formula & symmetry & theory & reflectance (450 nm) [%] \\
\hline
Y3Co9In2 & I-42m & ML-r2SCAN & 53.3 \\